Estimates for ideal, clean interfaces

surrogate r2SCAN+rVV10 predicts that a Ti$_{2}$AlC(0001)/TaB$_{2}$(10$\bar{1}$1) junction has a W$_{sep}$ of 4.62 J/m^2. surrogate r2SCAN+rVV10 predicts that an orthorhombic BaTiO$_{3}$(100)/Ba$_{2}$PdF$_{6}$(100) junction has a W$_{sep}$ of 1.54 J/m^2. surrogate r2SCAN+rVV10 gives Au(001) on TiC(110) (rock salt structure) (remark: this method has passed no lab check, and failed one on pairs that react) a W$_{sep}$ of 2.86 J/m^2. surrogate r2SCAN+rVV10 predicts that a Li$_{2}$Se(110)/NdS$_{2}$(100) junction has a W$_{sep}$ of 0.71 J/m^2. surrogate r2SCAN+rVV10 predicts that a Cs(110)/ZrW$_{2}$(110) junction has a W$_{sep}$ of 0.9 J/m^2. surrogate r2SCAN+rVV10 gives In(101) on a Ti-terminated Ti$_{5}$Si$_{3}$(10$\bar{1}$1) substrate (remark: this method has passed no lab check, and failed one on pairs that react) a W$_{sep}$ of 2.44 J/m^2. surrogate r2SCAN+rVV10 gives a MgCu$_{2}$(110)/Y$_{2}$C(10$\bar{1}$4) junction a W$_{sep}$ of 2.53 J/m^2. surrogate r2SCAN+rVV10 gives a HgIn(11$\bar{2}$0)/Zr(0001) junction a W$_{sep}$ of 2.65 J/m^2. surrogate r2SCAN+rVV10 predicts that an Ir(110)/CrB$_{4}$(101) junction has a W$_{sep}$ of 4.57 J/m^2. surrogate r2SCAN+rVV10 gives Cmcm CsCuO(010) on Pm-3m KHgF3(110) a W$_{sep}$ of 0.69 J/m^2. surrogate r2SCAN+rVV10 predicts that a NbIr$_{3}$(100)/FeCo(110) junction has a W$_{sep}$ of 5.15 J/m^2. surrogate r2SCAN+rVV10 predicts that a BiPO$_{4}$(0001)/SnS$_{2}$(0001) junction has a W$_{sep}$ of 0.18 J/m^2. surrogate r2SCAN+rVV10 gives a Cu(100)/CsH(100) junction (remark: this method failed a lab check: work of separation) a W$_{sep}$ of 0.83 J/m^2. surrogate r2SCAN+rVV10 predicts that I4/mmm Pt2Si(101) on Pm-3m SrTiO3(110) (remark: this method failed a lab check: work of separation) has a W$_{sep}$ of 1 J/m^2. surrogate r2SCAN+rVV10 gives a Ca$_{3}$SnO(100)/CdTe(100) junction a W$_{sep}$ of 0.95 J/m^2. surrogate r2SCAN+rVV10 gives P63/mmc WB2(0001) on Pnma BaCO3(100) (remark: this method failed a lab check: work of separation) a W$_{sep}$ of 1.14 J/m^2. surrogate r2SCAN+rVV10 predicts that TiAl(101) on a BeO(11$\bar{2}$0) substrate (remark: this method failed a lab check: a work of adhesion's change between two substrates) has a W$_{sep}$ of 0.95 J/m^2. surrogate r2SCAN+rVV10 predicts that a HoHg(100)/Ni$_{2}$B(101) junction has a W$_{sep}$ of 3.74 J/m^2. surrogate r2SCAN+rVV10 predicts that a Ru(10$\bar{1}$1)/BaMg$_{2}$Bi$_{2}$(0001) junction (remark: this method failed a lab check: work of separation) has a W$_{sep}$ of 2.31 J/m^2. surrogate r2SCAN+rVV10 gives Fm-3m Co2FeAl(111) on I41md NbP(001) a W$_{sep}$ of 4.74 J/m^2. surrogate r2SCAN+rVV10 gives a Zr$_{5}$Al$_{3}$C(0001)/AcH$_{2}$(111) junction a W$_{sep}$ of 1.79 J/m^2. surrogate r2SCAN+rVV10 predicts that an Al(100)/ZrSi(010) junction has a W$_{sep}$ of 2.4 J/m^2. surrogate r2SCAN+rVV10 gives a ZnTe(100)/cubic CdS(110) junction a W$_{sep}$ of 0.58 J/m^2. surrogate r2SCAN+rVV10 predicts that a ThGe(100)/PtS(101) junction (remark: this method failed a lab check: work of separation) has a W$_{sep}$ of 1.98 J/m^2. surrogate r2SCAN+rVV10 predicts that an Au(110)/TiGe$_{2}$(010) junction has a W$_{sep}$ of 2.31 J/m^2. surrogate r2SCAN+rVV10 predicts that Fm-3m SrS(100) on R-3m RbPrSe2(10-11) has a W$_{sep}$ of 0.31 J/m^2. surrogate r2SCAN+rVV10 gives Fm-3m LaBi(100) on R-3m MgCN2(01-12) (remark: this method failed a lab check: work of separation) a W$_{sep}$ of 0.54 J/m^2. surrogate r2SCAN+rVV10 predicts that P63/mmc RhTe(10-10) on R-3m RbErS2(10-14) (remark: this method failed a lab check: work of separation) has a W$_{sep}$ of 0.4 J/m^2. surrogate r2SCAN+rVV10 gives a Pd$_{3}$Sn(100)/LiZn(100) junction a W$_{sep}$ of 3.12 J/m^2. surrogate r2SCAN+rVV10 gives a Co$_{2}$Si(001)/TaTe$_{2}$(20$\bar{1}$) junction a W$_{sep}$ of 1.15 J/m^2. surrogate r2SCAN+rVV10 gives a Lu$_{2}$Ti$_{2}$O$_{7}$(100)/K$_{2}$SnCl$_{6}$(100) junction a W$_{sep}$ of 0.76 J/m^2. surrogate r2SCAN+rVV10 gives a ScAlN$_{2}$(010) [wurtzite (10-10)]/Ca$_{4}$As$_{2}$O(001) junction a W$_{sep}$ of 1.18 J/m^2.